Neural-network predictions (not first-principles results)

At the ML-r2SCAN level, a U₂Rh₂Al(061) slab (Cmmm) shows a surface formation energy of 1.47 J m⁻².
At the ML-r2SCAN level, the (131) surface of Y3Al2Ge4 (C2/m) shows a surface formation energy of 0.77 J m⁻².
According to ML-r2SCAN, a Zr₃SiN(150) slab (Cmcm) has a surface formation energy of 1.99 J m⁻².
At the ML-r²SCAN+rVV10 level, a CsRb₂Cl₃F₁₂(010) slab (P1̄) shows a surface formation energy of 0.20 J m⁻².